Neural-network predictions for known or invented materials:

Within ML-DFT (r2SCAN), the Al2O3/crystalline Ti3ScC4 interface, with 7 O/nm² at the interface (remark: a learned potential made the glass; this method failed a lab check) is found to have an effective metal work function of 4.4 eV.
the HfO2/largely disordered NbBa interface was studied in ML-DFT (r2SCAN) (remark: a learned potential made the glass; this method failed a lab check), where its effective metal work function equals 3.3 eV.